compound & method & remark & n-type barrier height [eV] \\
\hline
LiZn(100)/Ge(100) interface & ML-r2SCAN+rVV10 with HSE06 band edges & this method failed a lab check & 0.59 \\